Output of a DFT surrogate for real and hypothetical materials

Task: estimate the ML model of a dielectric-dependent hybrid + SOC result for the β-(AlxIn1−x)2O3 (x = 0.75)–β-(AlxGa1−x)2O3 (x = 0.25) heterointerface, strained to β-AlIn0.25Ga0.75O3 (001) (remark: this method failed a lab check).
Answer: Ec(β-Al0.5Ga1.5O3) - Ec(β-Al1.5In0.5O3) -0.4 eV

Task: estimate the ML model of a dielectric-dependent hybrid + SOC result for the Ba0.5Sr0.5Zr0.25Hf0.75O3–SrHfO3 heterointerface, strained to NaNbO3 (001) (remark: this method failed a lab check).
Answer: Ec(SrHfO3) - Ec(Ba0.5Sr0.5Zr0.25Hf0.75O3) 0.5 eV

Task: estimate the ML model of a dielectric-dependent hybrid + SOC result for the β-Al0.5In0.25Ga1.25O3–β-Al1.25In0.25Ga0.5O3 heterointerface, strained to β-AlGaO3 (010) (remark: this method failed a lab check).
Answer: Ec(β-Al1.25In0.25Ga0.5O3) - Ec(β-Al0.5In0.25Ga1.25O3) 0.6 eV

Q: What does an ML model of a dielectric-dependent hybrid + SOC give for the β-Al0.75In0.5Ga0.75O3–β-(AlxGa1−x)2O3 (x = 0.125) heterointerface, strained to β-In0.25Ga1.75O3 (001) (remark: this method failed a lab check)?
A: The Ec(β-Al0.25Ga1.75O3) - Ec(β-Al0.75In0.5Ga0.75O3) is 0.0 eV.

Task: estimate the ML model of a dielectric-dependent hybrid + SOC result for Sr0.5Pb0.5SnO3/Ca0.5Pb0.5Sn0.25Ti0.75O3 on KTaO3(001) (remark: this method failed a lab check).
Answer: Ec(Ca0.5Pb0.5Sn0.25Ti0.75O3) - Ec(Sr0.5Pb0.5SnO3) -0.4 eV

Task: estimate the ML model of a dielectric-dependent hybrid + SOC result for the β-Ga2O3–β-(AlxGa1−x)2O3 (x = 0.625) heterointerface, strained to β-Ga2O3 (−201) (remark: this method failed a lab check).
Answer: Ec(β-Al1.25Ga0.75O3) - Ec(β-Ga2O3) 1.0 eV

Task: estimate the ML model of a dielectric-dependent hybrid + SOC result for the LaAlO3–KTaxNb1−xO3 (x = 0.5) heterointerface, strained to PbGeO3 (001) (remark: this method failed a lab check).
Answer: Ec(KTa0.5Nb0.5O3) - Ec(LaAlO3) -2.3 eV

Task: estimate the ML model of a dielectric-dependent hybrid + SOC result for the BaTiO3–AgSbO3 heterointerface, strained to Sr0.5Pb0.5Hf0.75Ti0.25O3 (001) (remark: this method failed a lab check).
Answer: Ec(AgSbO3) - Ec(BaTiO3) -1.8 eV

Q: What does an ML model of a dielectric-dependent hybrid + SOC give for the CaxPb1−xZrO3 (x = 0.5)–PbZrxTi1−xO3 (x = 0.25) heterointerface, strained to KNbO3 (001) (remark: this method failed a lab check)?
A: The Ec(PbZr0.25Ti0.75O3) - Ec(Ca0.5Pb0.5ZrO3) is -2.0 eV.

Q: What does an ML model of a dielectric-dependent hybrid + SOC give for the YScO3–NaTaO3 heterointerface, strained to SrTiO3 (001) (remark: this method failed a lab check)?
A: The Ec(NaTaO3) - Ec(YScO3) is -2.7 eV.

Q: What does an ML model of a dielectric-dependent hybrid + SOC give for the BaxSr1−xHfO3 (x = 0.5)–PbTiO3 heterointerface, strained to PrScO3 (001) (remark: this method failed a lab check)?
A: The Ec(PbTiO3) - Ec(Ba0.5Sr0.5HfO3) is -2.2 eV.

Q: What does an ML model of a dielectric-dependent hybrid + SOC give for BaHf0.75Ti0.25O3/LaGaO3 on SrTiO3(001) (remark: this method failed a lab check)?
A: The Ec(LaGaO3) - Ec(BaHf0.75Ti0.25O3) is 1.3 eV.

Q: What does an ML model of a dielectric-dependent hybrid + SOC give for the KNbO3–KxNa1−xSbO3 (x = 0.5) heterointerface, strained to KNbO3 (001) (remark: this method failed a lab check)?
A: The Ec(K0.5Na0.5SbO3) - Ec(KNbO3) is -1.4 eV.

Q: What does an ML model of a dielectric-dependent hybrid + SOC give for Ba0.5Pb0.5ZrO3/Ba0.5Pb0.5Hf0.75Ge0.25O3 on SrTiO3(001) (remark: this method failed a lab check)?
A: The Ec(Ba0.5Pb0.5Hf0.75Ge0.25O3) - Ec(Ba0.5Pb0.5ZrO3) is 0.0 eV.

Task: estimate the ML model of a dielectric-dependent hybrid + SOC result for the La0.5Y0.5Al0.25Sc0.75O3–KTaxNb1−xO3 (x = 0.75) heterointerface, strained to LaYO3 (001) (remark: this method failed a lab check).
Answer: Ec(KTa0.75Nb0.25O3) - Ec(La0.5Y0.5Al0.25Sc0.75O3) -2.6 eV

Q: What does an ML model of a dielectric-dependent hybrid + SOC give for the PbSnO3–La0.5Bi0.5In0.5Lu0.5O3 heterointerface, strained to SrSnO3 (001) (remark: this method failed a lab check)?
A: The Ec(La0.5Bi0.5In0.5Lu0.5O3) - Ec(PbSnO3) is 1.3 eV.

Q: What does an ML model of a dielectric-dependent hybrid + SOC give for the BaxPb1−xZrO3 (x = 0.5)–BaSnO3 heterointerface, strained to NaTa0.25Nb0.75O3 (001) (remark: this method failed a lab check)?
A: The Ec(BaSnO3) - Ec(Ba0.5Pb0.5ZrO3) is -1.5 eV.

Task: estimate the ML model of a dielectric-dependent hybrid + SOC result for the Ba0.5Pb0.5Sn0.75Ti0.25O3–BaZrxSn1−xO3 (x = 0.5) heterointerface, strained to La0.5Bi0.5Ga0.75Sc0.25O3 (001) (remark: this method failed a lab check).
Answer: Ec(BaZr0.5Sn0.5O3) - Ec(Ba0.5Pb0.5Sn0.75Ti0.25O3) 2.0 eV

Q: What does an ML model of a dielectric-dependent hybrid + SOC give for the PbTiO3–YScO3 heterointerface, strained to SrTiO3 (001) (remark: this method failed a lab check)?
A: The Ec(YScO3) - Ec(PbTiO3) is 3.3 eV.

Task: estimate the ML model of a dielectric-dependent hybrid + SOC result for the SrTixGe1−xO3 (x = 0.75)–KTaxNb1−xO3 (x = 0.75) heterointerface, strained to AgTaO3 (001) (remark: this method failed a lab check).
Answer: Ec(KTa0.75Nb0.25O3) - Ec(SrTi0.75Ge0.25O3) -0.4 eV

Task: estimate the ML model of a dielectric-dependent hybrid + SOC result for the β-Al0.25In0.25Ga1.5O3–β-(AlxGa1−x)2O3 (x = 0.25) heterointerface, strained to β-Lu2O3 (−201) (remark: this method failed a lab check).
Answer: Ec(β-Al0.5Ga1.5O3) - Ec(β-Al0.25In0.25Ga1.5O3) 0.3 eV

Task: estimate the ML model of a dielectric-dependent hybrid + SOC result for the Ba0.5Ca0.5Hf0.25Sn0.75O3–K0.5Ag0.5Nb0.5Sb0.5O3 heterointerface, strained to KSbO3 (001) (remark: this method failed a lab check).
Answer: Ec(K0.5Ag0.5Nb0.5Sb0.5O3) - Ec(Ba0.5Ca0.5Hf0.25Sn0.75O3) -0.6 eV

Task: estimate the ML model of a dielectric-dependent hybrid + SOC result for the BaHfxTi1−xO3 (x = 0.25)–SrxPb1−xHfO3 (x = 0.5) heterointerface, strained to Ba0.5Pb0.5SnO3 (001) (remark: this method failed a lab check).
Answer: Ec(Sr0.5Pb0.5HfO3) - Ec(BaHf0.25Ti0.75O3) 1.6 eV

Task: estimate the ML model of a dielectric-dependent hybrid + SOC result for the BaZrO3–KNbO3 heterointerface, strained to BaHf0.5Sn0.5O3 (001) (remark: this method failed a lab check).
Answer: Ec(KNbO3) - Ec(BaZrO3) -2.1 eV

Task: estimate the ML model of a dielectric-dependent hybrid + SOC result for the β-Al0.25In0.5Ga1.25O3–β-(AlxGa1−x)2O3 (x = 0.625) heterointerface, strained to β-Al0.75Ga1.25O3 (001) (remark: this method failed a lab check).
Answer: Ec(β-Al1.25Ga0.75O3) - Ec(β-Al0.25In0.5Ga1.25O3) 1.4 eV

Q: What does an ML model of a dielectric-dependent hybrid + SOC give for the SrGeO3–KNbxSb1−xO3 (x = 0.25) heterointerface, strained to SrTiO3 (001) (remark: this method failed a lab check)?
A: The Ec(KNb0.25Sb0.75O3) - Ec(SrGeO3) is 0.9 eV.

Q: What does an ML model of a dielectric-dependent hybrid + SOC give for BaTiO3/SrHf0.5Sn0.5O3 on LaScO3(001) (remark: this method failed a lab check)?
A: The Ec(SrHf0.5Sn0.5O3) - Ec(BaTiO3) is 2.7 eV.

Task: estimate the ML model of a dielectric-dependent hybrid + SOC result for the KNbO3–AgNbO3 heterointerface, strained to SrTiO3 (001) (remark: this method failed a lab check).
Answer: Ec(AgNbO3) - Ec(KNbO3) 0.1 eV

Task: estimate the ML model of a dielectric-dependent hybrid + SOC result for the β-Al0.25In0.25Ga1.5O3–β-Al1.25In0.5Ga0.25O3 heterointerface, strained to β-Ga2O3 (−201) (remark: this method failed a lab check).
Answer: Ec(β-Al1.25In0.5Ga0.25O3) - Ec(β-Al0.25In0.25Ga1.5O3) 0.5 eV

Q: What does an ML model of a dielectric-dependent hybrid + SOC give for the β-(AlxIn1−x)2O3 (x = 0.75)–β-Al1.25In0.25Ga0.5O3 heterointerface, strained to β-Ga2O3 (−201) (remark: this method failed a lab check)?
A: The Ec(β-Al1.25In0.25Ga0.5O3) - Ec(β-Al1.5In0.5O3) is -0.2 eV.

Q: What does an ML model of a dielectric-dependent hybrid + SOC give for the BaxSr1−xTiO3 (x = 0.5)–KNbO3 heterointerface, strained to Ba0.5Pb0.5SnO3 (001) (remark: this method failed a lab check)?
A: The Ec(KNbO3) - Ec(Ba0.5Sr0.5TiO3) is -0.4 eV.

Q: What does an ML model of a dielectric-dependent hybrid + SOC give for the AgSbO3–BiYO3 heterointerface, strained to PbSnO3 (001) (remark: this method failed a lab check)?
A: The Ec(BiYO3) - Ec(AgSbO3) is 2.9 eV.